an ML model of a learned potential predicts that (SiO2)0.551(Ta2O5)0.239(Al2O3)0.21 glass has a density of 4.02 g/cc.
ML-r2SCAN predicts that the Ca-La-Ru compound Ca6La9Ru35 [P21/m] has a G of 34.6 GPa.
ML-r2SCAN gives Si0.5La0.4Mg0.1O0.959N0.494 glass (remark: a learned potential made the glass) an estimated Eg including tail states of 3.13 eV.
ML-r2SCANh gives KLaSiO4 [P21/c] an estimated band gap of 6.23 eV.
ML-r2SCAN+U predicts that Mg2V3Zn2Co3Bi2O24 [C2/c] (remark: without LO-TO splitting) has a highest-frequency Γ mode without LO–TO splitting of 990 cm-1.
ML-r2SCAN gives Pr2Ag2TeO7 [R3m] a bulk elastic modulus of 113 GPa.
ML-r2SCAN predicts that hafnium silicide (Hf10Si7) [I-42d] has a G of 87 GPa.
ML-r2SCAN+rVV10 predicts that sodium uranium tin selenide (Na2U2SnSe6) [C2/m] has a bare plasma frequency ωpl of 0.57 eV.